Machine-learning estimates for materials that may not exist (not first-principles results).

Fe2Y5C7 in Cmmm was studied in ML-r2SCAN, where its Young's modulus (Y) equals 186 GPa.